Surrogate-model predictions

## ordered Hf<sub>0.5</sub>Zr<sub>0.5</sub>O<sub>2</sub> (Pc), pair made of Al substituting for Hf and interstitial Li (Al<sub>Hf</sub>–Li<sub>i</sub>), ordered alloy phase
ML-estimated HSE06 results
pair binding energy (E<sub>F</sub> at the CBM, positive = bound): 0.32 eV

## ZB GaAs, pair made of S substituting for As and Sb substituting for Ga (SAs–SbGa)
ML-HSE06 results
pair binding energy (neutral pair from neutral constituents, positive = bound): 0.37 eV

## 4H-SiC (P63mc), interstitial Co next to interstitial O
ML-predicted HSE06 results
pair binding energy (E<sub>F</sub> at midgap, positive = bound): 1.06 eV

## CuAu-type In<sub>0.5</sub>Ga<sub>0.5</sub>As, pair made of Mn substituting for In and Te substituting for As (MnIn–TeAs), ordered alloy phase
ML-HSE06 results
pair binding energy (E<sub>F</sub> at midgap, positive = bound): 0.54 eV

## 2H-MoS<sub>2</sub> (P6<sub>3</sub>/mmc), pair made of As substituting for S and Zn substituting for Mo (AsS–ZnMo)
estimated HSE06 results
pair binding energy (neutral pair from neutral constituents, positive = bound): 1 eV

## rutile SnO<sub>2</sub>, pair made of Cu substituting for Sn and Lu substituting for Sn (CuSn–LuSn)
ML-predicted HSE06 results
pair binding energy (Cu<sub>Sn</sub><sup>0</sup> + Lu<sub>Sn</sub><sup>1-</sup> -> (Cu<sub>Sn</sub>–Lu<sub>Sn</sub>)<sup>1-</sup>, positive = bound): 0.82 eV

## zinc-blende GaP, phosphorus divacancy (VP–VP)
ML-HSE06 results
pair binding energy (V<sub>P</sub><sup>1-</sup> + V<sub>P</sub><sup>1-</sup> -> (V<sub>P</sub>–V<sub>P</sub>)<sup>2-</sup>, positive = bound): 0.69 eV

## c-BAs, pair made of an As-on-B antisite defect and interstitial Li (As<sub>B</sub>–Li<sub>i</sub>)
estimated HSE06 results
pair binding energy (neutral pair from neutral constituents, positive = bound): 0.55 eV

## CaF<sub>2</sub> (Fm-3m), pair made of Mg substituting for Ca and Mg substituting for Ca (MgCa–MgCa)
ML-predicted HSE06 results
pair binding energy (Mg<sub>Ca</sub><sup>0</sup> + Mg<sub>Ca</sub><sup>0</sup> -> (Mg<sub>Ca</sub>–Mg<sub>Ca</sub>)<sup>0</sup>, positive = bound): 0.16 eV

## α-quartz SiO<sub>2</sub>, pair made of Nb substituting for Si and an O interstitial (Nb<sub>Si</sub>–O<sub>i</sub>)
ML-predicted HSE06 results
pair binding energy (Nb<sub>Si</sub><sup>1+</sup> + O<sub>i</sub><sup>1+</sup> -> (Nb<sub>Si</sub>–O<sub>i</sub>)<sup>2+</sup>, positive = bound): -0.54 eV

## monoclinic HfO2 (P21/c), Fe on Hf's site next to interstitial Ni
ML-HSE06 results
pair binding energy (Fe<sub>Hf</sub><sup>0</sup> + Ni<sub>i</sub><sup>2+</sup> -> (Fe<sub>Hf</sub>–Ni<sub>i</sub>)<sup>2+</sup>, positive = bound): 1.26 eV

## Cu<sub>2</sub>O (Pn-3m), pair made of Be substituting for Cu and Y substituting for Cu (BeCu–YCu)
surrogate HSE06 results
pair binding energy (Be<sub>Cu</sub><sup>0</sup> + Y<sub>Cu</sub><sup>1+</sup> -> (Be<sub>Cu</sub>–Y<sub>Cu</sub>)<sup>1+</sup>, positive = bound): 0.68 eV

## 2H-WSe<sub>2</sub>, pair made of F substituting for Se and O substituting for Se (FSe–OSe)
ML-HSE06 results
pair binding energy (F<sub>Se</sub><sup>1+</sup> + O<sub>Se</sub><sup>0</sup> -> (F<sub>Se</sub>–O<sub>Se</sub>)<sup>1+</sup>, positive = bound): 0.36 eV

## InGaZnO<sub>4</sub> (P2/m), pair made of Ag substituting for In and Li substituting for Zn (AgIn–LiZn), ordered alloy phase
estimated HSE06 results
pair binding energy (Ag<sub>In</sub><sup>1-</sup> + Li<sub>Zn</sub><sup>1-</sup> -> (Ag<sub>In</sub>–Li<sub>Zn</sub>)<sup>2-</sup>, positive = bound): -0.17 eV

## alpha-Al<sub>2</sub>O<sub>3</sub>, pair made of Fe substituting for Al and Re substituting for Al (FeAl–ReAl)
ML-HSE06 results
pair binding energy (E<sub>F</sub> at the CBM, positive = bound): -0.22 eV

## cubic InP (F-43m), pair made of Sn substituting for In and interstitial K (Sn<sub>In</sub>–K<sub>i</sub>)
ML-predicted HSE06 results
pair binding energy (Sn<sub>In</sub><sup>1+</sup> + K<sub>i</sub><sup>1+</sup> + 2 e⁻ -> (Sn<sub>In</sub>–K<sub>i</sub>)<sup>0</sup>, positive = bound): -0.28 eV

## zinc-blende CdTe (F-43m), pair made of Na substituting for Cd and interstitial Fe (Na<sub>Cd</sub>–Fe<sub>i</sub>)
ML-HSE06 results
pair binding energy (neutral pair from neutral constituents, positive = bound): 1.48 eV

## rutile GeO<sub>2</sub>, pair made of an O vacancy and interstitial Li (V<sub>O</sub>–Li<sub>i</sub>)
ML-estimated HSE06 results
pair binding energy (E<sub>F</sub> at midgap, positive = bound): -0.53 eV

## hexagonal BN, pair made of Mg substituting for B and Zr substituting for B (MgB–ZrB)
surrogate HSE06 results
pair binding energy (E<sub>F</sub> at the VBM, positive = bound): 0.6 eV

## Si-I, pair made of substitutional Pd and substitutional Pd (PdSi–PdSi)
surrogate HSE06 results
pair binding energy (Pd<sub>Si</sub><sup>1+</sup> + Pd<sub>Si</sub><sup>1+</sup> -> (Pd<sub>Si</sub>–Pd<sub>Si</sub>)<sup>2+</sup>, positive = bound): 0.89 eV

## beta-Ga<sub>2</sub>O<sub>3</sub> (C2/m), pair made of B substituting for Ga and Be substituting for Ga (BGa–BeGa)
estimated HSE06 results
pair binding energy (B<sub>Ga</sub><sup>0</sup> + Be<sub>Ga</sub><sup>1-</sup> -> (B<sub>Ga</sub>–Be<sub>Ga</sub>)<sup>1-</sup>, positive = bound): 0.01 eV

## zinc-blende GaSb (F-43m), vacancy of Sb next to interstitial C
ML-predicted HSE06 results
pair binding energy (neutral pair from neutral constituents, positive = bound): 2.07 eV

## wurtzite GaN, pair made of interstitial Be and interstitial H (Be<sub>i</sub>–H<sub>i</sub>)
surrogate HSE06 results
pair binding energy (Be<sub>i</sub><sup>2+</sup> + H<sub>i</sub><sup>1-</sup> -> (Be<sub>i</sub>–H<sub>i</sub>)<sup>1+</sup>, positive = bound): 2.06 eV

## Si<sub>2</sub>N<sub>2</sub>O (Cmc2<sub>1</sub>), pair made of a N-on-Si antisite defect and S substituting for O (NSi–SO)
surrogate HSE06 results
pair binding energy (N<sub>Si</sub><sup>1+</sup> + S<sub>O</sub><sup>0</sup> -> (N<sub>Si</sub>–S<sub>O</sub>)<sup>1+</sup>, positive = bound): 2.23 eV

## bixbyite In2O3 (Ia-3), Y on In's site next to a vacancy of O
estimated HSE06 results
pair binding energy (neutral pair from neutral constituents, positive = bound): -0.22 eV

## wurtzite ZnO (P6<sub>3</sub>mc), pair made of In substituting for Zn and Y substituting for Zn (InZn–YZn)
ML-HSE06 results
pair binding energy (In<sub>Zn</sub><sup>1+</sup> + Y<sub>Zn</sub><sup>1+</sup> -> (In<sub>Zn</sub>–Y<sub>Zn</sub>)<sup>2+</sup>, positive = bound): -0.46 eV

## β-Si<sub>3</sub>N<sub>4</sub>, pair made of Al substituting for Si and interstitial O (Al<sub>Si</sub>–O<sub>i</sub>)
ML-estimated HSE06 results
pair binding energy (neutral pair from neutral constituents, positive = bound): 0.73 eV

## monoclinic ZrO<sub>2</sub>, pair made of Cl substituting for O and Sb substituting for Zr (ClO–SbZr)
ML-estimated HSE06 results
pair binding energy (neutral pair from neutral constituents, positive = bound): 2.17 eV

## wurtzite BeO (P6<sub>3</sub>mc), pair made of Se substituting for O and Si substituting for Be (SeO–SiBe)
surrogate HSE06 results
pair binding energy (Se<sub>O</sub><sup>0</sup> + Si<sub>Be</sub><sup>0</sup> -> (Se<sub>O</sub>–Si<sub>Be</sub>)<sup>0</sup>, positive = bound): 1.27 eV

## rutile TiO2 (P42/mnm), Hf on Ti's site next to Ti on O's site
ML-predicted HSE06 results
pair binding energy (neutral pair from neutral constituents, positive = bound): -0.04 eV

## zircon (ZrSiO<sub>4</sub>), pair made of Ge substituting for Si and Ta substituting for Zr (GeSi–TaZr)
ML-estimated HSE06 results
pair binding energy (Ge<sub>Si</sub><sup>0</sup> + Ta<sub>Zr</sub><sup>1-</sup> -> (Ge<sub>Si</sub>–Ta<sub>Zr</sub>)<sup>1-</sup>, positive = bound): 0.43 eV

## diamond (C), pair made of substitutional Ge and substitutional Pd (GeC–PdC)
ML-estimated HSE06 results
pair binding energy (Ge<sub>C</sub><sup>0</sup> + Pd<sub>C</sub><sup>1+</sup> -> (Ge<sub>C</sub>–Pd<sub>C</sub>)<sup>1+</sup>, positive = bound): 0.07 eV